Task: estimate the ML-HSE result for interstitial H in NaBH4 (P42/nmc) (remark: further charges may be stable).
Answer: charge-state transition level (0/+) referenced to the VBM 4.4 eV

Q: What does ML-HSE give for Sb-site S (S_{Sb}) in Y3Cu3Sb4 (No. 220) (remark: further charges may be stable)?
A: The charge-state transition level (0/+) referenced to the VBM is 0.6 eV.

Q: What does ML-HSE give for a vacancy on the O sublattice (V_{O}) in Ca2HfTiO6 (No. 7) (remark: further charges may be stable)?
A: The charge-state transition level (0/+) referenced to the VBM is 4.4 eV.

Q: What does ML-DD-RSH-CAM give for a native Fe interstitial (Fe_{i}) in Sr2Fe2O5 (No. 46) (remark: further charges may be stable)?
A: The charge-state transition level (0/+) referenced to the VBM is 3.5 eV.

Q: What does ML-r2SCAN with HSE06 band edges give for antisite Ca on the Ag sublattice (Ca_{Ag}) in Ca2AgBiS4 (No. 42) (remark: further charges may be stable)?
A: The charge-state transition level (0/+) referenced to the VBM is 1.3 eV.

Q: What does ML-r2SCAN with HSE06 band edges give for P on Si's site in Na2PdSiS4 (Pc) (remark: further charges may be stable)?
A: The charge-state transition level (0/+) referenced to the VBM is 1.8 eV.

Task: estimate the ML-HSE result for a vacancy on the Bi sublattice (V_{Bi}) in LuBiO3 (No. 15) (remark: further charges may be stable).
Answer: charge-state transition level (0/+) referenced to the VBM 1.0 eV

Task: estimate the ML-r2SCAN with HSE06 band edges result for a Cu interstitial (Cu_{i}) in zirconium nickel tin (No. 216) (remark: further charges may be stable).
Answer: charge-state transition level (0/+) referenced to the VBM 0.5 eV

Task: estimate the ML-HSE result for antisite Ga on the P sublattice (Ga_{P}) in gallium phosphide (No. 216) (remark: further charges may be stable).
Answer: charge-state transition level (0/+) referenced to the VBM 0.5 eV

Q: What does ML-HSE give for Zn-site Ga (Ga_{Zn}) in ordered ZnSe0.2S0.8 (No. 119) (remark: further charges may be stable)?
A: The charge-state transition level (0/+) referenced to the VBM is 3.0 eV.

Q: What does ML-r2SCAN with HSE06 band edges give for Pt-site Eu (Eu_{Pt}) in Li5Pt2H9 (No. 140) (remark: further charges may be stable)?
A: The charge-state transition level (0/+) referenced to the VBM is 1.3 eV.

Q: What does ML-r2SCAN with HSE06 band edges give for Cd-site Er (Er_{Cd}) in cadmium silicon phosphide chalcopyrite (remark: further charges may be stable; 4f levels left out)?
A: The charge-state transition level (0/+) referenced to the VBM is 1.9 eV.

Task: estimate the ML-r2SCAN with HSE06 band edges result for antisite Ni on the Nb sublattice (Ni_{Nb}) in Nb2Ni3Se8 (No. 55) (remark: further charges may be stable).
Answer: charge-state transition level (0/+) referenced to the VBM 0.3 eV

Task: estimate the ML-r2SCAN with HSE06 band edges result for Cl on O's site in Ag10Si4O13 (P-1) (remark: further charges may be stable).
Answer: charge-state transition level (0/+) referenced to the VBM 1.6 eV

Q: What does ML-DD-RSH-CAM give for C-site Sb (Sb_{C}) in C6H24N4O8 (No. 2) (remark: further charges may be stable)?
A: The charge-state transition level (0/+) referenced to the VBM is 4.9 eV.

Task: estimate the ML-r2SCAN with HSE06 band edges result for Sc-site Pr (Pr_{Sc}) in Y2Sc4WN8 (No. 12) (remark: further charges may be stable; 4f levels left out).
Answer: charge-state transition level (0/+) referenced to the VBM 0.0 eV

Q: What does ML-DD-RSH-CAM give for Al on Be's site in HgBeS2 (Pna21) (remark: further charges may be stable)?
A: The charge-state transition level (0/+) referenced to the VBM is 3.0 eV.

Q: What does ML-r2SCAN+rVV10 with HSE06 band edges give for S-site N (N_{S}) in Rb3NbS4 (No. 148) (remark: further charges may be stable)?
A: The charge-state transition level (0/+) referenced to the VBM is 0.8 eV.

Q: What does ML-r2SCAN with HSE06 band edges give for F-site Se (Se_{F}) in AuOF (No. 148) (remark: further charges may be stable)?
A: The charge-state transition level (0/+) referenced to the VBM is 1.2 eV.

Task: estimate the ML-DD-RSH-CAM result for O-site C (C_{O}) in yttrium oxide (No. 62) (remark: further charges may be stable).
Answer: charge-state transition level (0/+) referenced to the VBM 3.7 eV

Task: estimate the ML-r2SCAN with HSE06 band edges result for Mg-site Tb (Tb_{Mg}) in olivine-type Mg2GeSe4 (remark: further charges may be stable; 4f levels left out).
Answer: charge-state transition level (0/+) referenced to the VBM 2.1 eV

Q: What does ML-r2SCAN with HSE06 band edges give for N-site Te (Te_{N}) in beta-Ca3Al2N4 (remark: further charges may be stable)?
A: The charge-state transition level (0/+) referenced to the VBM is 3.4 eV.

Task: estimate the ML-r2SCAN with HSE06 band edges result for interstitial Sc in MgSc2O4 (Fd-3m) (remark: further charges may be stable).
Answer: charge-state transition level (0/+) referenced to the VBM 5.5 eV

Task: estimate the ML-r2SCAN with HSE06 band edges result for O vacancy in Ba2ErNbO6 (Fm-3m) (remark: further charges may be stable; 4f levels left out).
Answer: charge-state transition level (0/+) referenced to the VBM 4.1 eV

Task: estimate the ML-r2SCAN with HSE06 band edges result for a native Y interstitial (Y_{i}) in yttrium pentaborate (No. 14) (remark: further charges may be stable).
Answer: charge-state transition level (0/+) referenced to the VBM 5.8 eV

Task: estimate the ML-HSE result for S-site P (P_{S}) in IrSbS (No. 61) (remark: further charges may be stable).
Answer: charge-state transition level (0/+) referenced to the VBM 0.3 eV

Task: estimate the ML-DD-RSH-CAM result for Se-site As (As_{Se}) in TeSe2 (No. 166) (remark: further charges may be stable).
Answer: charge-state transition level (0/+) referenced to the VBM 0.1 eV

Task: estimate the ML-HSE result for Zn-site Cr (Cr_{Zn}) in Zn3Se2S (No. 9) (remark: further charges may be stable).
Answer: charge-state transition level (0/+) referenced to the VBM 0.6 eV

Q: What does ML-r2SCAN+rVV10 with HSE06 band edges give for S-site At (At_{S}) in K3ScS3 (No. 12) (remark: further charges may be stable)?
A: The charge-state transition level (0/+) referenced to the VBM is 2.9 eV.

Task: estimate the ML-r2SCAN+rVV10 with HSE06 band edges result for Pd on Cu's site in Cu6TaNbS8 (P-4m2) (remark: further charges may be stable).
Answer: charge-state transition level (0/+) referenced to the VBM 0.5 eV

Q: What does ML-HSE give for Hg-site La (La_{Hg}) in Zn2HgSe3 (No. 9) (remark: further charges may be stable)?
A: The charge-state transition level (0/+) referenced to the VBM is 1.4 eV.

Task: estimate the ML-r2SCAN+rVV10 with HSE06 band edges result for antisite K on the Se sublattice (K_{Se}) in K2HgSe2 (No. 12) (remark: further charges may be stable).
Answer: charge-state transition level (0/+) referenced to the VBM 1.8 eV